# Machine-learning estimates (not simulated directly)

Task: estimate the ML-r2SCAN with HSE06 band edges result for a Si dopant on a N site in MoN3Sc (C2/m) (remark: further charges may be stable).
Answer: (0/-1) acceptor level above the valence band 1.6 eV

Task: estimate the ML-hybrid DFT (HSE06) result for a Mg-on-Cs antisite defect in CsHoMgTe3 (Cmcm) (remark: further charges may be stable; 4f levels left out).
Answer: (0/-1) acceptor level above the valence band 1.7 eV

Q: What does ML-r2SCAN+rVV10 with HSE06 band edges give for a F self-interstitial in Ce2Cl2F2Se (R-3m) (remark: further charges may be stable)?
A: The (0/-1) acceptor level above the valence band is 1.2 eV.

Task: estimate the ML-r2SCAN with HSE06 band edges result for a C dopant on an As site in As2BaO8Zn2 (P21/c) (remark: further charges may be stable).
Answer: (0/-1) acceptor level above the valence band 2.3 eV

Q: What does ML-hybrid DFT (HSE06) give for a C dopant on an O site in BiLuO3 (Pna21) (remark: further charges may be stable)?
A: The (0/-1) acceptor level above the valence band is 2.1 eV.

Q: What does ML-r2SCAN with HSE06 band edges give for a Li dopant on a Mg site in Bi2MgS4 (C2/m) (remark: further charges may be stable)?
A: The (0/-1) acceptor level above the valence band is 0.1 eV.

Task: estimate the ML-DD-RSH-CAM result for interstitial H in CaAgSb (Pnma) (remark: further charges may be stable).
Answer: (0/-1) acceptor level above the valence band 0.0 eV

Q: What does ML-r2SCAN with HSE06 band edges give for a Be-on-Te antisite defect in Be4Te5Zn (Cmc21) (remark: further charges may be stable)?
A: The (0/-1) acceptor level above the valence band is 1.3 eV.

Q: What does ML-hybrid DFT (HSE06) give for a Dy dopant on a Ba site in Al3Ba3NbO14Si2 (P321) (remark: further charges may be stable; 4f levels left out)?
A: The (0/-1) acceptor level above the valence band is 5.2 eV.

Q: What does ML-hybrid DFT (HSE06) give for a Li vacancy in CsLi3Te2 (C2/m) (remark: further charges may be stable)?
A: The (0/-1) acceptor level above the valence band is 0.5 eV.

Task: estimate the ML-r2SCAN with HSE06 band edges result for Mg on Y's site in YAsO4 (I41/amd) (remark: further charges may be stable).
Answer: (0/-1) acceptor level above the valence band 1.5 eV

Q: What does ML-r2SCAN with HSE06 band edges give for Co on Np's site in Na3NpO4 (Fmmm) (remark: further charges may be stable)?
A: The (0/-1) acceptor level above the valence band is 1.6 eV.

Q: What does ML-r2SCAN+rVV10 with HSE06 band edges give for an O dopant on an As site in As2Se3 (C2/m) (remark: further charges may be stable)?
A: The (0/-1) acceptor level above the valence band is 0.3 eV.

Q: What does ML-r2SCAN with HSE06 band edges give for an As dopant on a Se site in PRuSe (P21/c) (remark: further charges may be stable)?
A: The (0/-1) acceptor level above the valence band is 0.1 eV.

Q: What does ML-hybrid DFT (HSE06) give for a N dopant on an O site in Ca3NaO6Sb (R-3c) (remark: further charges may be stable)?
A: The (0/-1) acceptor level above the valence band is 2.4 eV.

Task: estimate the ML-r2SCAN with HSE06 band edges result for a Ni dopant on a Zr site in Al2O5Zr (Cmcm) (remark: further charges may be stable).
Answer: (0/-1) acceptor level above the valence band 1.8 eV

Task: estimate the ML-r2SCAN with HSE06 band edges result for As on Si's site in Al7Si4As7 (P3m1) (remark: further charges may be stable).
Answer: (0/-1) acceptor level above the valence band 1.4 eV

Q: What does ML-hybrid DFT (HSE06) give for Mg on In's site in LiInTeSe (Cc) (remark: further charges may be stable)?
A: The (0/-1) acceptor level above the valence band is 0.3 eV.

Q: What does ML-hybrid DFT (HSE06) give for Sr vacancy in SrBe11As2P6 (I-4m2) (remark: further charges may be stable)?
A: The (0/-1) acceptor level above the valence band is 0.0 eV.

Task: estimate the ML-DD-RSH-CAM result for a N dopant on a Se site in CaSe2 (Pa-3) (remark: further charges may be stable).
Answer: (0/-1) acceptor level above the valence band 1.5 eV

Q: What does ML-r2SCAN+rVV10 with HSE06 band edges give for a Li dopant on a Mg site in CdMg4S5 (I-4m2) (remark: further charges may be stable)?
A: The (0/-1) acceptor level above the valence band is 1.1 eV.

Q: What does ML-r2SCAN with HSE06 band edges give for a P self-interstitial in BeP2Sn (Pna21) (remark: further charges may be stable)?
A: The (0/-1) acceptor level above the valence band is 1.0 eV.

Q: What does ML-hybrid DFT (HSE06) give for a Ni dopant on a Sc site in O4ScV (Cmmm) (remark: further charges may be stable)?
A: The (0/-1) acceptor level above the valence band is 0.5 eV.

Task: estimate the ML-DD-RSH-CAM result for a N dopant on a S site in Co2Li3S6Sb (C2/m) (remark: further charges may be stable).
Answer: (0/-1) acceptor level above the valence band 0.8 eV

Q: What does ML-r2SCAN+rVV10 with HSE06 band edges give for N on S's site in SrSn3S4 (Pm) (remark: further charges may be stable)?
A: The (0/-1) acceptor level above the valence band is 0.0 eV.

Task: estimate the ML-r2SCAN with HSE06 band edges result for an O self-interstitial in hexagonal ErInO3 (remark: further charges may be stable; 4f levels left out).
Answer: (0/-1) acceptor level above the valence band 2.2 eV

Task: estimate the ML-hybrid DFT (HSE06) result for N on O's site in BaAl2O(BO3)2 (R32) (remark: further charges may be stable).
Answer: (0/-1) acceptor level above the valence band 3.1 eV

Task: estimate the ML-DD-RSH-CAM result for a Se vacancy in Al4Ca3Cu4Se3Te2 (P-1) (remark: further charges may be stable).
Answer: (0/-1) acceptor level above the valence band 1.0 eV

Task: estimate the ML-r2SCAN+rVV10 with HSE06 band edges result for a Ge vacancy in CdCu2Ge3S8 (C2) (remark: further charges may be stable).
Answer: (0/-1) acceptor level above the valence band 1.1 eV

Task: estimate the ML-DD-RSH-CAM result for an Al dopant on a Si site in S2Si (P21/c) (remark: further charges may be stable).
Answer: (0/-1) acceptor level above the valence band 1.2 eV

Q: What does ML-hybrid DFT (HSE06) give for a Te vacancy in Mg5Se4Te (I-4) (remark: further charges may be stable)?
A: The (0/-1) acceptor level above the valence band is 3.4 eV.

Q: What does ML-hybrid DFT (HSE06) give for a Zn vacancy in S3SeZn4 (P-43m) (remark: further charges may be stable)?
A: The (0/-1) acceptor level above the valence band is 0.8 eV.